Learned estimates of DFT results for possibly hypothetical materials (not simulated directly)

crystal; symmetry; system; theory; remark; result
Tl16H12S6O2; P21/c; -; ML-r2SCAN+rVV10; -; enthalpy of formation -0.36 eV per atom
CeO2; Fm-3m; N substituting for O; ML-DFT-HSE06; further charges may be stable; (0/-) CTL above the VBM 1.83 eV
NaTlCl3; R3; -; ML-r2SCAN+rVV10; -; shear modulus G 7.7 GPa
amorphous Si73Ta17Al10 oxynitride with 33% N; -; -; ML-DFT-r2SCAN; a learned potential made the glass; estimated band gap including tail states 2.51 eV
Ag2MgSiTeSe3; P1; (100) face; ML-DFT-r2SCAN; -; surface energy per unit area 0.30 J m-2
CdAlSbTe; R3m; Sb vacancy; ML-r2SCAN+rVV10 with HSE06 band edges; further charges may be stable; (+/0) CTL above the VBM 0.54 eV
Cu2SiS3 (010)/GaSb (110) interface; -; -; ML-r2SCAN+rVV10 with HSE06 band edges; -; VBO (Cu2SiS3 − GaSb) -0.78 eV
Zn4Si3C4N12; P2_1/m; (20-1) face; ML-DFT-r2SCAN; -; valence band maximum below the vacuum level 5.81 eV
SrCaMgSbAs; Cmc21; at 300 K; ML-r2SCAN+rVV10; -; isotope-pure lattice thermal conductivity (LTC) 2.59 W/m-K
amorphous gallium-selenium (37 at.% Ga and 63 at.% Se); -; -; ML-r2SCAN+rVV10; a learned potential made the glass; E 33.1 GPa
BaPdO3; P-31c; (0001) surface; ML-r2SCAN+rVV10; -; valence band maximum below the vacuum level 3.23 eV
Bi2W3O12; C2/c; -; ML-r2SCAN+U; -; enthalpy of formation -1.98 eV per atom
NaAgSiF6; P321; -; ML-DFT-r2SCAN; -; static relative permittivity 5.30
V12CrGa3; Pmmm; -; ML-DFT-r2SCAN; -; estimated band gap Eg 0.00 eV
Ti7NbC8; Fm-3m; (111) face; ML-DFT-r2SCAN; -; vacuum work function 3.47 eV
Ge4TaN7; F-43m; -; ML-DFT-HSE06; -; estimated band gap Eg 3.08 eV
BaAuTiPaO6; F-43m; -; ML-DFT-HSE06; -; high-frequency dielectric constant 5.47
In0.625Ga0.375As/Al0.375Ga0.625As0.625Sb0.375, strained to InP (001); -; -; ML-HSE06 + spin-orbit coupling; this method failed a lab check; CBO (Al0.375Ga0.625As0.625Sb0.375 − In0.625Ga0.375As) 0.80 eV
Pb2MgPd3; R-3m; (0001) face; ML-DFT-r2SCAN; -; vacuum work function 4.01 eV
a-Ti-Si-Ta-O (cation ratio Ti:Si:Ta = 38:33:29); -; -; ML-DFT-r2SCAN; a learned potential made the glass; formation energy per atom (ΔEf) -2.92 eV per atom
Ga9Al7O24; R3; -; ML-DFT-r2SCAN; -; shear modulus G 120 GPa
CoSn2Pd2Rh15; P4/mbm; -; ML-DFT-r2SCAN; -; Drude plasma frequency 3.89 eV
Fe2HfGe; Fm-3m; -; ML-r2SCAN+rVV10; -; bulk modulus K 212 GPa
InP (100) with a PdCoO2 overlayer; -; -; ML-DFT-r2SCAN; -; specific interfacial energy -1.95 J m-2
Cs7Tl7Zn5Ge14Te3Se30; P-1; temperature: 300; ML-r2SCAN+rVV10; -; isotope-pure κph at T = 300 K, averaged over directions (BTE, r2SCAN) 0.272 W/m-K
La2RhIr; P2_1/m; -; ML-DFT-PBEsol; -; enthalpy of formation -0.62 eV per atom
In0.75Ga0.25As/Hg0.5Zn0.5Se, strained to Hg0.25Cd0.75S (001); -; -; ML-HSE06 + spin-orbit coupling; this method failed a lab check; CBO (Hg0.5Zn0.5Se − In0.75Ga0.25As) -0.17 eV
amorphous gallium-tellurium-selenium (34 at.% Ga, 39 at.% Te and 27 at.% Se); -; -; ML-DFT-HSE06; a learned potential made the glass; estimated electronic gap not counting tail states 1.79 eV
amorphous Hf70K17Cu13 oxide; -; -; ML-r2SCAN with HSE06's shift; "a learned potential made the glass; this method failed a lab check"; estimated Tauc-plot optical bandgap 4.49 eV
NaNb2InO7; Imm2; -; ML-r2SCAN+U; -; average linear thermal expansion coefficient at 300 K 8.6 ×10⁻⁶ K⁻¹
Al6ZnRuRh4; R3; (01-18) face; ML-DFT-r2SCAN; -; vacuum work function 4.74 eV
CoCr(CO3)2; R-3; (11-20) surface, from the bulk band edges; ML-DFT-HSE06; -; valence band maximum below the vacuum level 8.05 eV